Within ML-r²SCAN+rVV10, ZrBaBi4 (No. 97) is found to have an imaginary dielectric function ε2(633 nm) of 22.2.
Within ML-r2SCAN, Y2Rh3ZnSi4 (P-4m2) is found to have an imaginary dielectric function ε2(633 nm) of 10.5.
Within ML-r²SCAN+rVV10, BaSn2Bi (No. 123) is found to have an imaginary dielectric function ε2(633 nm) of 17.0.
Mg8Pd2Ga (Immm) was studied in ML-r2SCAN, where its imaginary dielectric function ε2(633 nm) equals 22.5.
Ca3Mg2In4 (No. 12) was studied in ML-r2SCAN, where its imaginary dielectric function ε2(633 nm) equals 24.8.
Within ML-r2SCAN, Ti5B2Te (No. 140) is found to have an imaginary dielectric function ε2(633 nm) of 17.6.
Ba8In16Ru32SeS7 (R3m) was studied in ML-r2SCAN, where its imaginary dielectric function ε2(633 nm) equals 19.2.
Within ML-r2SCAN, TaZn6Ir2Pt7W (No. 191) is found to have an imaginary dielectric function ε2(633 nm) of 26.4.
BaCaMgAl7 (R3m) was studied in ML-r2SCAN, where its imaginary dielectric function ε2(633 nm) equals 25.7.
Zn2In6Ag18Sn3Au (No. 11) was studied in ML-r2SCAN, where its imaginary dielectric function ε2(633 nm) equals 14.7.
Within ML-r2SCAN, Pt8InB5 (Pbcn) is found to have an imaginary dielectric function ε2(633 nm) of 20.5.
Within ML-r2SCAN, Cu2NaGeS4 (No. 121) is found to have an imaginary dielectric function ε2(633 nm) of 0.4.
Ge2Ru2Ga3 (No. 12) was studied in ML-r2SCAN, where its imaginary dielectric function ε2(633 nm) equals 15.5.
CaTiGa (No. 12) was studied in ML-r2SCAN, where its imaginary dielectric function ε2(633 nm) equals 18.5.
Au15RhBi4 (No. 123) was studied in ML-r2SCAN, where its imaginary dielectric function ε2(633 nm) equals 21.6.
La8Zn5In7Fe2 (No. 221) was studied in ML-r2SCAN, where its imaginary dielectric function ε2(633 nm) equals 21.7.